compound, symmetry, case, functional, defect formation energy [eV]
Sr₂CoWO₆, "P222₁, no. 17", "neutral vacancy on the Sr sublattice (V(Sr)), Sr-rich", ML-r2SCAN+U, 7.71
BiScTe₃, "Pnma, no. 62", "neutral vacancy on the Te sublattice (V(Te)), Te-rich", ML-r2SCAN, 1.73
Ga₂Cu₃Ag₃Se₂, "C2/c, no. 15", "neutral vacancy on the Se sublattice (V(Se)), Se-rich", ML-r2SCAN, 1.96
Na2CoP2O7, P42/mnm, "neutral O vacancy, O-rich", ML-r2SCAN, 4.55
HfVInSnO₈, "P4, no. 75", "neutral vacancy on the Sn sublattice (v(Sn)), Sn-rich", ML-r2SCAN, 9.53
Ca4AgN, Cmcm, "neutral N vacancy, N-rich", ML-r2SCAN+rVV10, 2.73
Sn₂Ge₄Te₃Se₃, "P2₁/m, no. 11", "neutral vacancy on the Te sublattice (V(Te)), Te-rich", ML-r2SCAN, 1.65
YAg₂Ga₂, "I4/mmm, no. 139", "neutral vacancy on the Ag sublattice (V(Ag)), Ag-rich", ML-r2SCAN, 0.81
SiTeS, "P1̄, no. 2", "neutral vacancy on the Te sublattice (V(Te)), Te-rich", ML-r2SCAN+rVV10, 1.49
Rh5Ir3, P4/mmm, "neutral Ir vacancy, Ir-rich", ML-r2SCAN, 1.65
FrNiAsO₄, "R3̄, no. 148", "neutral vacancy on the O sublattice (V(O)), O-rich", ML-r2SCAN+U, 2.67
Ca₃Mg₅PdWO₁₂, "P2₁2₁2, no. 18", "neutral vacancy on the Ca sublattice (V(Ca)), Ca-rich", ML-r2SCAN, 6.44
Zr3CoFe2, P4/mmm, "neutral Co vacancy, Co-rich", ML-r2SCAN, 1.43
LiScSi2O6, P21/c, "neutral Si vacancy, Si-rich", ML-r2SCAN+rVV10, 12.92
Ba₂Nb₂TeO₁₀, "Pbca, no. 61", "neutral vacancy on the Nb sublattice (V(Nb)), Nb-rich", ML-r2SCAN, 13.64
Ba₃P₁₄, "P2₁/c, no. 14", "neutral vacancy on the P sublattice (V(P)), P-rich", ML-r2SCAN, 1.14
GaIr₃Si₇, "R3̄c, no. 167", "neutral vacancy on the Si sublattice (V(Si)), Si-rich", ML-r2SCAN, 1.58
NaSb4Te7, P-3m1, "neutral Sb vacancy, Sb-rich", ML-r2SCAN+rVV10, 0.62
Y₅Si₂O₁₂, "C2/m, no. 12", "neutral vacancy on the Y sublattice (V(Y)), Y-rich", ML-r2SCAN, 12.43
BaTe₂, "C2/c, no. 15", "neutral vacancy on the Te sublattice (V(Te)), Te-rich", ML-r2SCAN+rVV10, 0.69
BaO, "Pm3̄m, no. 221", "neutral vacancy on the O sublattice (V(O)), O-rich", ML-r2SCAN, 5.73
Tl₂Mn₂VSe₄, "C2/m, no. 12", "neutral vacancy on the Tl sublattice (v(Tl)), Tl-rich", ML-r2SCAN+rVV10, 0.79
V₃FeCoPdPt₆, "I4̄2m, no. 121", "neutral vacancy on the Co sublattice (v(Co)), Co-rich", ML-r2SCAN, 1.31
CdNi₄O₈, "R3̄m, no. 166", "neutral vacancy on the O sublattice (V(O)), O-rich", ML-r2SCAN+U, 1.36
Ca₄HfO₆, "R3̄c, no. 167", "neutral vacancy on the O sublattice (V(O)), O-rich", ML-r2SCAN, 6.91
ordered In₀.₁₂₅Ga₀.₈₇₅N, "Cm, no. 8", "neutral vacancy on the N sublattice (V(N)), N-rich", ML-r2SCAN, 2.61
Na4IO4(OH)3·2H2O, P-1, "neutral Na vacancy, Na-rich", ML-r2SCAN, 4.56
ThSn₃S₈, "P3̄m1, no. 164", "neutral vacancy on the S sublattice (V(S)), S-rich", ML-r2SCAN+D4, 1.91
MnRhZrO5, P-1, "neutral O vacancy, O-rich", ML-r2SCAN, 3.17
Ta₆Ga₂Ge₉As, "C2, no. 5", "neutral vacancy on the Ge sublattice (V(Ge)), Ge-rich", ML-r2SCAN, 1.37
InNb₃O₆, "Cmcm, no. 63", "neutral vacancy on the O sublattice (V(O)), O-rich", ML-r2SCAN, 5.10
La₃CrC₃, "P6₃/m, no. 176", "neutral vacancy on the C sublattice (V(C)), C-rich", ML-r2SCAN, 1.49